| Crystal | Symmetry | System | Functional | Remark | Result |
|---|---|---|---|---|---|
| CuNi2(AsO4)2 | No. 14 | (001) face | ML-r2SCAN+U+rVV10 | - | surface energy 1.0 J/m² |
| amorphous Si29B28Zr24Ni19 oxide | - | - | ML-r2SCAN+rVV10 | a learned potential made the glass | Young's modulus 74 GPa |
| La4Zr3O12 (lanthanum zirconium oxide) | No. 1 | - | ML-r2SCAN | - | electronic permittivity 4.4 |
| SrZrCu2Ge3S8 | No. 82 | - | ML-r2SCAN | - | shear modulus 16 GPa |